Machine-learning estimates, not calculations

When orthorhombic MgSiN2(010) covered by cubic HfN(100) is calculated with surrogate r2SCAN+rVV10 (remark: this method failed a lab check: work of separation), the work of separation per unit area is 1.8 J/m².
We ran surrogate r2SCAN+rVV10 on trigonal Zr5Te6(10-10) covered by tetragonal MnIr(110) and found that its work of separation per unit area is 2.6 J/m².